Read every value below as a machine-learned estimate of what the stated method would give, not as a calculation or measurement. Some random noise has been added.

For reference, the ML-estimated r2SCAN+rVV10 relaxed work of adhesion for the Ta(110)/ZrO2(101) (tetragonal zirconia type) boundary decorated with 1.0e15 atoms/cm² of F (remark: this method failed a lab check: a work of adhesion's change between two substrates) is 1.2 J/m2.
What does ML-estimated HSE06 hybrid DFT give for the interstitial trapping energy (energy before capture minus energy after, neutral charge states throughout) of the defect in silicon made by adding an interstitial Fe atom to a monovacancy with three Te substituted in its first shell? about 1.1 eV.
As for the Hᵢ–Sr_Ge pair in zinc-blende Si₀.₅Ge₀.₅ (an ordered alloy), the binding energy (positive if they attract) (between neutral defects) with ML-estimated HSE06 hybrid DFT comes out at 2.22 eV.
Property: binding energy of the complex (neutral defects, energy released on pairing); system: Sr on In's site next to interstitial Na in bixbyite In2O3 (Ia-3); ML-estimated HSE06 hybrid DFT value: 3.6 eV.
When a nearest-neighbor Sb$_\text{O}$–O$_\text{i}$ pair in rhombohedral lanthanum aluminate is treated with ML-estimated HSE06 hybrid DFT, the E$_{b}$ for neutral pair from neutral constituents (isolated defects minus complex) is 3.0 eV.
ML-estimated r2SCAN+rVV10 relaxed separation work (lower of the values for leaving the impurity on the film or on the substrate) for NiAl(110) on TiO2-terminated cubic perovskite-structured SrTiO3(001) with S at a coverage of 0.62 ML where the two meet (remark: this method failed a lab check: a work of adhesion's change between two substrates): 0.3 J/m2.
In ML-estimated r2SCAN meta-GGA, the segregation energy (energy change on moving the dopant from inside the semiconductor to its most stable interface site) associated with an interface between Hf2Pd and Si(001) containing the Co_i defect (remark: an idealized interface) is -1.8 eV.
We report the ML-estimated r2SCAN meta-GGA minimum segregation energy (interface minus semiconductor interior, at the most favourable site) for one Pd atom in an interstitial position at the buried interface of PdIn-covered Ge(001) (remark: an idealized interface) as -1.8 eV.
For the incremental binding energy (separate cluster and interstitial minus the combined complex, all neutral) for a vacancy whose nearest neighbours include three C in diamond-cubic germanium with one Al atom in an interstitial position attached, the ML-estimated HSE06 hybrid DFT value is 6.2 eV.
